Calculated results with some random noise added

| Crystal | Symmetry | Case | Functional | Remark | Result |
|---|---|---|---|---|---|
| diamond cubic elemental silicon | No. 227 | nearest-neighbor Ga_Si–Niᵢ pair | approximate HSE06 | at or just beyond a band edge in HSE06 | (+1/0) CTL above the VBM -0.11 eV |
| monoclinic HfO2 | P21/c | Ba on Hf's site next to Ti on Hf's site | approximate HSE06 | the host may rearrange around Ba_Hf–Ti_Hf(0) | (0/-2) CTL above the VBM 1.39 eV |
| HfZrO4 | Pc | Al on Hf's site next to N on O's site, an ordered alloy | approximate HSE06 | Al_Hf–N_O(+4) has rearranged away from the named sites | (+4/+3) CTL above the VBM 0.89 eV |
| bixbyite diindium trioxide | No. 206 | nearest-neighbor Ge_In–Fᵢ pair | approximate HSE06 | Ge_In–F_i can rearrange into a lower defect | (+1/0) CTL above the VBM 0.99 eV |
| quartz (silicon(IV) oxide) | No. 154 | nearest-neighbor Mg_Si–Cuᵢ pair | approximate HSE06 | Mg_Si–Cu_i(+1) can rearrange into a lower defect; Mg_Si–Cu_i(0) can rearrange into a lower defect; Mg_Si–Cu_i can rearrange into a lower defect | (+1/0) CTL above the VBM 1.28 eV |
| monoclinic zirconium(IV) oxide | No. 14 | nearest-neighbor F_O–Ga_Zr pair | approximate HSE06 | - | (+1/0) CTL above the VBM 0.2 eV |
| zinc blende gallium monophosphide | No. 216 | nearest-neighbor Zn_Ga–V_P pair | approximate HSE06 | - | (0/-1) CTL above the VBM 1.17 eV |
| ZB gallium monoarsenide | - | point defect V_As | approximate HSE06 | v_As can rearrange into a lower defect | (+3/+1) CTL above the VBM -0.12 eV |
| wurtzite gallium mononitride | - | point defect Gaᵢ | approximate HSE06 | - | (+3/+2) CTL above the VBM 1.98 eV |
| 2H-tungsten(IV) selenide | - | nearest-neighbor P_Se–V_Se pair | approximate HSE06 | at or just beyond a band edge in HSE06 | (+1/0) CTL above the VBM -0.12 eV |
| tungstenite (tungsten(IV) sulfide) | No. 194 | nearest-neighbor C_S–O_S pair | approximate HSE06 | C_S–O_S(0) has its parts in two layers; C_S–O_S(-1) has its parts in two layers | (0/-1) CTL above the VBM 0.9 eV |
| wurtzite beryllium monoxide | No. 186 | point defect V_Be | approximate HSE06 | - | (-1/-2) CTL above the VBM 1.93 eV |
| zinc blende Si₀.₅Ge₀.₅ | - | nearest-neighbor As_Si–V_Ge pair, alloy in an ordered configuration | approximate HSE06 | As_Si–v_Ge(+1) can rearrange into a lower defect; As_Si–v_Ge(0) can rearrange into a lower defect; at or just beyond a band edge in HSE06 | (+1/0) CTL above the VBM 0.25 eV |
| zinc blende indium monophosphide | No. 216 | nearest-neighbor Se_P–V_In pair | approximate HSE06 | Se_P–v_In can rearrange into a lower defect | (-1/-2) CTL above the VBM 0.76 eV |
| zinc blende cadmium(II) telluride | No. 216 | nearest-neighbor P_Te–V_Te pair | approximate HSE06 | the host may rearrange around P_Te–v_Te(-1) | (+1/-1) CTL above the VBM 1.39 eV |
| cuprite red copper oxide | - | nearest-neighbor Cl_O–Zn_Cu pair | approximate HSE06 | the host may rearrange around Cl_O–Zn_Cu(-1) | (0/-1) CTL above the VBM 1.58 eV |